# Predictions of a model fitted to DFT for real and hypothetical materials (not simulated directly)

According to ML-r²SCAN, GeCuTeS<sub>3</sub> (P2<sub>1</sub>/m, #11) has a real permittivity ε′ at 633 nm of 7.1.

At the ML-r²SCAN level, Sr<sub>3</sub>Mn<sub>4</sub>In<sub>15</sub>Sn<sub>4</sub> (Cmcm, #63) shows a real permittivity ε′ at 633 nm of -12.8.